ML estimates for materials that may not exist (not calculations):

[ML-r2SCAN+D3] non-crystalline Te78Sb18Mn4 (remark: a learned potential made the glass): energy of formation (E_form) = 0.02 eV/atom
[ML-r²SCAN] amorphous As79Y21 oxide (remark: a learned potential made the glass): energy of formation (E_form) = -2.20 eV/atom
[ML-r²SCAN] amorphous Sb84Ti9Y7 oxynitride with 31% N (remark: a learned potential made the glass): energy of formation (E_form) = -1.41 eV/atom
[ML-r2SCAN+D3] non-crystalline Te51S20Ga17Ge12 (remark: a learned potential made the glass): energy of formation (E_form) = -0.21 eV/atom
[ML-r2SCAN+D3] amorphous Si15Ga11Se74 (remark: a learned potential made the glass): energy of formation (E_form) = -0.29 eV/atom
[ML-r²SCAN] non-crystalline Si0.65Ti0.24Y0.11O1.32N0.42 (remark: a learned potential made the glass): energy of formation (E_form) = -2.54 eV/atom
[ML-r²SCAN] amorphous Mg76S24 oxynitride with 28% N (remark: a learned potential made the glass): energy of formation (E_form) = -2.25 eV/atom
[ML-r2SCAN+D3] non-crystalline Se74Sb17As6S3 (remark: a learned potential made the glass): energy of formation (E_form) = -0.01 eV/atom
[ML-r²SCAN] non-crystalline Si0.57Mg0.43O1.22N0.23 (remark: a learned potential made the glass): energy of formation (E_form) = -2.59 eV/atom
[ML-r²SCAN] non-crystalline La2O3-SiO2-TiO2 (33.3 mol% La2O3 and 4 mol% TiO2, balance SiO2) (remark: a learned potential made the glass): energy of formation (E_form) = -3.39 eV/atom
[ML-r2SCAN+D3] non-crystalline Sb40Te36Ga16Se8 (remark: a learned potential made the glass): energy of formation (E_form) = -0.11 eV/atom
[ML-r2SCAN+D3] non-crystalline As36Si25S21Ge13Se5 (remark: a learned potential made the glass): energy of formation (E_form) = -0.13 eV/atom
[ML-r²SCAN] non-crystalline Ta0.68Al0.19La0.13O1.4N0.52 (remark: a learned potential made the glass): energy of formation (E_form) = -2.47 eV/atom
[ML-r²SCAN] non-crystalline Y2O3-SiO2-La2O3 (33.3 mol% SiO2 and 3.3 mol% La2O3, balance Y2O3) (remark: a learned potential made the glass): energy of formation (E_form) = -3.47 eV/atom
[ML-r2SCAN+D3] non-crystalline S80Sb9Si6Ge5 (remark: a learned potential made the glass): energy of formation (E_form) = -0.14 eV/atom
[ML-r2SCAN+D3] non-crystalline Se60As26Sb14 (remark: a learned potential made the glass): energy of formation (E_form) = -0.07 eV/atom